Output of a DFT surrogate for known or invented materials.

amorphous SiO2/HfO2 gate stack with 10.9×10¹⁴ cations/cm² in its 50% Be–50% Nb oxide dipole layer; ML-r²SCAN (remark: a learned potential made the glass; this method failed a lab check; the HfO2 is largely crystalline); threshold-voltage change (ΔVTH): -0.029 V
Li5MnCl8 in Cmmm; ML-r²SCAN+U+rVV10 and HSE06; static k value: 9.3
LaCo9Si4 in I4/mcm; ML-GGA-PBEsol; bulk resistivity at room temperature: 74 micro-ohm cm
In(101) on VC(001) (rock salt structure); ML-r²SCAN+rVV10 (remark: this method failed a lab check); ideal work of separation (W_sep): 1.22 J m-2
LiFeCr4S8 in P-1, absolute temperature 300 K; ML-r²SCAN; lattice thermal conductivity κl in the absence of isotopic disorder: 6.6 W/m·K
La3DyN4(010) surface in Pmn21; ML-RPBE; RPBE ΔE_ads(*N): 0.70 eV
Hf10Sc35AuN29 in F222, neutral V_{N}, N-rich; ML-r²SCAN+rVV10; formation enthalpy: 4.15 eV
Zr3Mn3V2O12 in Pmm2, at 300 K; ML-r²SCAN+U; lattice thermal conductivity κl in the absence of isotopic disorder: 3.9 W/m·K
Sc18Al15CoIr5W in P-62m; ML-r²SCAN; rigidity modulus: 57 GPa
Cu3PSe4 in I-42m, Cr_{Cu}; ML-r²SCAN with HSE06 band edges (remark: further charges may be stable); (+1/0) charge transition level above the VBM: 0.56 eV
InHfO2 in P-3m1; ML-r²SCAN; rigidity modulus: 37.9 GPa
Ag2Ta2Se5 in P-3, neutral V_{Se}, Se-rich; ML-r²SCAN+rVV10; formation enthalpy: 2.38 eV
Ba4In2Si4Bi2Te11Se3 in C2/m; ML-r²SCAN+rVV10; formation energy from the elements: -0.84 eV/atom
InSbO4 in P21/c, H_{i}; ML-r²SCAN with HSE06 band edges (remark: further charges may be stable); (+1/0) charge transition level above the VBM: 2.70 eV
Ba4Sc4Bi4AsP3 in I4/mmm; ML-r²SCAN+rVV10; bulk elastic modulus: 46.1 GPa
GaAl2P3 in Cc, Zn_{Al}; ML-r²SCAN+rVV10 with HSE06 band edges (remark: further charges may be stable); (0/-1) charge transition level above the VBM: 0.11 eV